Surrogate-model predictions for real and hypothetical materials (not simulated directly).

| Compound | Space group | Functional | Vibrational free energy (50 K) [meV/atom] |
|---|---|---|---|
| hexagonal RbCd(SnO3)F | P-6c2 | ML-r2SCAN meta-GGA | 49.8 |